# Predictions of a model fitted to DFT

compound & symmetry & functional & refractive index n (λ = 589 nm) \\
\hline
RbYS$_4$ & P-1, triclinic & ML-r2SCAN shifted to the HSE06 gap & 2.33 \\
BeAlAsTe & Pmn2$_1$, orthorhombic & ML-r2SCAN+rVV10 shifted to the HSE06 gap & 2.93 \\